1. LuSm2Ga3O9 [P63cm]: ML-r²SCAN elastic shear modulus 77 GPa